# Machine-learning estimates for materials that may not exist (not simulated directly)

Nd<sub>2</sub>Rh<sub>3</sub>Pd<sub>9</sub> (001) in Cmcm, #63 | ML-PBEsol | surface energy σ: 1.70 J/m2
Sr3Ge2B6O16 in P-1, temperature: 300 | ML-r²SCAN | r2SCAN-BTE orientationally averaged lattice thermal conductivity at 300 K in the isotopically pure limit: 3.5 W/mK
orthorhombic hafnium digermanide (021) on a tetragonal zinc germanium phosphide (110) substrate | ML-r2SCAN+rVV10 with HSE06 band edges (remark: this method failed a lab check) | n-type barrier height: 0.95 eV
NaBr·H<sub>2</sub>O in Cmcm, #63 | ML-r²SCAN | hole eff. mass: 2.23 m0
NaGaH<sub>3</sub> in P2<sub>1</sub>/c, #14 | ML-evGW0 | predicted VBM–CBM gap: 5.88 eV
Tl<sub>2</sub>RaS<sub>4</sub> in Pbam, #55 | ML-r2SCAN+rVV10 | hole eff. mass: 1.13 m0
TiAlGe in Fdd2, (113) surface | ML-r²SCAN | H adsorption energy (r2SCAN): -0.51 eV
β-Al<sub>0.5</sub>Ga<sub>1.5</sub>O<sub>3</sub>/β-Al<sub>0.25</sub>In<sub>0.25</sub>Ga<sub>1.5</sub>O<sub>3</sub>, pseudomorphic on β-Al<sub>0.5</sub>In<sub>0.25</sub>Ga<sub>1.25</sub>O<sub>3</sub>(010) | an ML model of a dielectric-dependent hybrid + SOC (remark: this method failed a lab check) | conduction band discontinuity ΔE<sub>c</sub> (positive if higher in β-Al<sub>0.25</sub>In<sub>0.25</sub>Ga<sub>1.5</sub>O<sub>3</sub>): -0.46 eV
β-In<sub>0.25</sub>Ga<sub>1.75</sub>O<sub>3</sub>/β-Al<sub>1.5</sub>Ga<sub>0.5</sub>O<sub>3</sub>, pseudomorphic on β-In<sub>0.25</sub>Ga<sub>1.75</sub>O<sub>3</sub>(001) | an ML model of a dielectric-dependent hybrid + SOC (remark: this method failed a lab check) | valence band discontinuity ΔE<sub>v</sub> (positive if higher in β-In<sub>0.25</sub>Ga<sub>1.75</sub>O<sub>3</sub>): 0.25 eV
Cs2Pu3O8(TeO3)2 in P-1 | ML-r2SCAN+U and HSE06 | static k value: 9.9
hafnium ditelluride/single-layer MoSSe (S side down) | ML-r2SCAN+rVV10 with HSE06 band edges (remark: this method failed a lab check) | n-type barrier height: 0.50 eV
Li3SmBi2 in P-3m1, (0001) surface | ML-r²SCAN | surface energy σ: 0.46 J/m2
amorphous Ta56Zr23Mo21 oxide | ML-r2SCAN+rVV10 (remark: a learned potential made the glass) | Young's modulus of elasticity: 84 GPa
Sr2SnO4 in I4/mmm, interstitial O | ML-HSE06 (remark: further charges may be stable) | (+/0) charge transition level above the VBM: 0.76 eV
Cmce Ga(111) on F-43m CuI(110) | ML-r2SCAN+rVV10 with HSE06 band edges (remark: this method failed a lab check) | n-type barrier height: 1.81 eV
GdCrO3 in Pnma | ML-r2SCAN+U and HSE06 | static k value: 16.9
Re dissolved in Ta at 800 K | ML-r²SCAN | grain boundary segregation free energy: -0.13 eV
Sc2Ag4Os3C6 in Pnma, (110) surface | ML-r2SCAN+rVV10 | surface energy σ: 1.60 J/m2
cubic chromium nitride (100)/hexagonal cadmium sulfide (0001)A junction | ML-r2SCAN+rVV10 with HSE06 band edges | valence band discontinuity ΔE<sub>v</sub> (positive if higher in CrN): 0.89 eV
Na<sub>3</sub>BeCu<sub>3</sub> (100) in P4/mmm, #123 | an ML model of the study of adsorption in HSE06 (starting from r2SCAN's structures) | CO adsorption energy (HSE06): -0.81 eV
Cr<sub>3</sub>Rh/a-SiO<sub>2</sub> interface | ML-r²SCAN (remark: a learned potential made the glass) | unrelaxed W<sub>sep</sub>: 1.21 J/m2
Ca<sub>6</sub>Sr(CO<sub>3</sub>)<sub>7</sub> in R-3, #148, temperature: 300 | ML-r²SCAN | r2SCAN-BTE orientationally averaged lattice thermal conductivity at 300 K in the isotopically pure limit: 1.16 W/mK
NaCa<sub>2</sub>NiAsBr<sub>2</sub>O<sub>6</sub> in P2<sub>1</sub>/c, #14 | ML-r²SCAN | static k value: 9.5
Ca<sub>6</sub>Mn<sub>5</sub>TiO<sub>18</sub> in P2<sub>1</sub>/c, #14 | ML-r2SCAN+U | predicted VBM–CBM gap: 1.42 eV
Mg<sub>9</sub>PtAu<sub>8</sub>Sn<sub>9</sub> in I-4m2, #119 | ML-r²SCAN | resistivity ρ at 300 K: 12.1 micro-ohm cm
Ta4GeB2N2 in P63mc, (10-12) surface | ML-PBEsol | surface energy σ: 2.44 J/m2
VAg<sub>4</sub>O<sub>4</sub> in I4/mmm, #139 | ML-r²SCAN | formation enthalpy: -1.04 eV/atom
MnScZr<sub>6</sub>N<sub>8</sub> in Fm-3m, #225 | ML-r²SCAN | formation enthalpy: -1.82 eV/atom
CdGa<sub>4</sub>Sb<sub>4</sub>Te (11-20) in R3m, #160 | ML-r²SCAN | surface energy σ: 0.47 J/m2
Ta<sub>4</sub>Fe<sub>8</sub>Ni<sub>6</sub>Ge<sub>3</sub> in P6<sub>3</sub>/mmc, #194 | ML-r²SCAN | shear modulus μ: 90 GPa
FeSiIrPd<sub>3</sub> in Amm2, #38 | ML-r²SCAN (remark: without LO-TO splitting) | highest phonon wavenumber at q = 0 (without LO–TO splitting): 355 1/cm
amorphous As<sub>0.13</sub>Sb<sub>0.33</sub>P<sub>0.16</sub>Te<sub>0.38</sub> | ML-r2SCAN+rVV10 (remark: a learned potential made the glass) | formation energy: 0.07 eV/atom